The following values are all machine-learning estimates of the named functional's results, rather than calculations or measurements. Some random noise has been added.

Question: For Co on Ti's site next to Sn on Sr's site in tetragonal SrTiO3 (I4/mcm), what is the E_bind for neutral pair from neutral constituents (positive = bound) in ML-predicted HSE06? Answer: about 3.00 eV.
The table lists the ML-predicted r²SCAN interfacial dopant segregation energy for the Sc0.9Al0.1O1.5/Si (001) interface with a substitutional boron atom (remark: an idealized interface; a learned potential made the glass) as -0.10 eV.
The ML-predicted r²SCAN dopant segregation energy (best interface site relative to the semiconductor interior, negative if the interface is preferred) for an interstitial palladium atom at the SiGe (001) face beneath a layer of C49-TiSi2 (C49) (remark: an idealized interface) is -1.8 eV.
Going by ML-predicted HSE06, the pair binding energy (neutral pair from neutral constituents, positive = bound) for vanadium on a lattice site neighboring N on a lattice site in silicon should be 2.4 eV.
For reference, the ML-predicted HSE06 trap binding energy (last interstitial only, all species neutral, positive if trapped) for the Zn_i defect held at a dopant-vacancy complex of composition N2V in Si is 3.39 eV.
What does ML-predicted r²SCAN give for the segregation energy (best interface site versus semiconductor bulk, negative values favour pile-up) of a substitutional sulfur atom placed at the Nb3Ge (A15)-on-Si (111) interface (remark: an idealized interface)? -2.27 eV.
The value we adopt for the ML-predicted r²SCAN best-site segregation energy of boron on the Si sublattice at the interface of Si (001) with an overlayer of ZrGe2 (remark: an idealized interface) is about -0.7 eV.
What does ML-predicted r²SCAN give for the bulk-to-interface transfer energy (dopant energy at the best interface site minus that in the semiconductor) of carbon substituting for Ge where Os meets Ge (111) (remark: an idealized interface)? -0.46 eV.
ML-predicted HSE06 puts the binding energy (positive if they attract) (between neutral defects) for the Cd_{Ge}-Bi_{Ge} associate in zinc-blende SiGe (F-43m, no. 216, ordered alloy structure) at 0.95 eV.
